According to ML-r²SCAN+rVV10, rhombohedral AgInO₂(011̄2) on top of cubic InP(110) (remark: this method failed a lab check) has a work of separation of 0.94 J m-2.